Estimates from a network trained on simulations for materials that may not exist (not simulated directly)

At the ML-r2SCAN+rVV10 level, P-3m1 SnS2(0001)/Pm-3m SrSnO3(100) (remark: this method failed a lab check) shows a work of separation of 0.44 J/m².
At the ML-r2SCAN+rVV10 level, P4/mmm TiAlN2(001) [rock salt (100)]/Pm-3m TbHg(111), coincidence cell 2 (remark: this method failed a lab check) shows a work of separation of 1.96 J/m².